Surrogate-model predictions

Formula	System	Theory	Pair binding energy at total charge +4 [eV]
periclase (MgO)	Na at an interstitial site with the As_Mg substitutional defect as its nearest neighbour	ML-estimated HSE06	-0.99